Estimates for ideal, clean interfaces

Formula  Theory  Remark  Work of separation W_sep [J m⁻²]
I41/amd Sn(100) on Fm-3m SrTe(100)  ML-r2SCAN+rVV10  this method failed a lab check: work of separation  0.48
Pm-3m Pd3Sn(100) on F-43m ZnS(100)  ML-r2SCAN+rVV10  this method failed a lab check: work of separation  1.68